Machine-learning estimates, not calculations

We ran ML-estimated DFT-HSE06 on C on O's site next to interstitial Co in HfZrO4 (Pc) (an ordered alloy) and found that its pair binding energy (isolated defects minus complex) for (C_O–Coᵢ)⁰ from C_O⁻¹ + Coᵢ⁺¹ is 1.54 eV.
When C on La's site next to Lu on La's site in hexagonal La2O3 (P-3m1) is calculated with surrogate DFT-HSE06, the pair binding energy (isolated defects minus complex) for (C_La–Lu_La)⁺² from C_La⁺² + Lu_La⁰ is 0.44 eV.
We ran ML-estimated DFT-HSE06 on a nearest-neighbor S_C–Sb_Si pair in 4H-silicon carbide and found that its pair binding energy (isolated defects minus complex) for (S_C–Sb_Si)⁰ from S_C⁰ + Sb_Si⁺¹ + e⁻ is 0.65 eV.
When a nearest-neighbor In_O–Na_Ga pair in IGZO (InGaZnO₄) (#10) (ordered mixed crystal) is calculated with surrogate DFT-HSE06, the pair binding energy (isolated defects minus complex) for neutral pair from neutral constituents is 5.09 eV.
When vanadium on a lattice site complexed with a Cu interstitial defect in cubic diamond (carbon) is calculated with surrogate DFT-HSE06, the pair binding energy (isolated defects minus complex) for neutral pair from neutral constituents is 2.35 eV.
We ran ML-DFT-HSE06 on a nearest-neighbor Ba_Ga–Fᵢ pair in hexagonal gallium nitride and found that its pair binding energy (isolated defects minus complex) for neutral pair from neutral constituents is 1.59 eV.
When a nearest-neighbor Mg_Hf–Te_O pair in monoclinic hafnium oxide (#14) is calculated with ML-estimated DFT-HSE06, the pair binding energy (isolated defects minus complex) for (Mg_Hf–Te_O)⁰ from Mg_Hf⁻² + Te_O⁺² is 2.59 eV.
When a nearest-neighbor Fe_Mg–Crᵢ pair in magnesium oxide (MgO) (#225) is calculated with ML-predicted DFT-HSE06, the pair binding energy (isolated defects minus complex) for (Fe_Mg–Crᵢ)⁺³ from Fe_Mg⁺¹ + Crᵢ⁺² is -0.7 eV.
When a nearest-neighbor Ga_N–Mnᵢ pair in beta-silicon nitride is calculated with ML-DFT-HSE06, the pair binding energy (isolated defects minus complex) for neutral pair from neutral constituents is 1.5 eV.
We ran ML-estimated DFT-HSE06 on a nearest-neighbor Bi_Si–Liᵢ pair in diamond cubic silicon and found that its pair binding energy (isolated defects minus complex) for Fermi level at the valence band maximum is -0.36 eV.
We ran ML-predicted DFT-HSE06 on S on O's site next to interstitial Li in alpha-Al2O3 (R-3c) and found that its pair binding energy (isolated defects minus complex) for (S_O–Liᵢ)⁻¹ from S_O⁰ + Liᵢ⁻¹ is 0.6 eV.
When a nearest-neighbor Cuᵢ–Oᵢ pair in β-gallium oxide (#12) is calculated with ML-predicted DFT-HSE06, the pair binding energy (isolated defects minus complex) for Fermi level at the conduction band minimum is 1.42 eV.
We ran ML-predicted DFT-HSE06 on a nearest-neighbor Li_Mo–Hᵢ pair in 2H-molybdenum disulfide and found that its pair binding energy (isolated defects minus complex) for neutral pair from neutral constituents is 2.14 eV.
When a nearest-neighbor Liᵢ–Naᵢ pair in fluorite calcium fluoride is calculated with estimated DFT-HSE06, the pair binding energy (isolated defects minus complex) for (Liᵢ–Naᵢ)⁰ from Liᵢ⁻¹ + Naᵢ⁺¹ is 1.2 eV.
When a nearest-neighbor F_P–Sr_Ga pair in cubic gallium phosphide is calculated with ML-DFT-HSE06, the pair binding energy (isolated defects minus complex) for (F_P–Sr_Ga)⁰ from F_P⁺¹ + Sr_Ga⁻¹ is 1.89 eV.
When Ag on Sn's site next to interstitial C in rutile SnO2 (P42/mnm) is calculated with ML-predicted DFT-HSE06, the pair binding energy (isolated defects minus complex) for (Ag_Sn–Cᵢ)⁺² from Ag_Sn⁻² + Cᵢ⁺⁴ is 4.56 eV.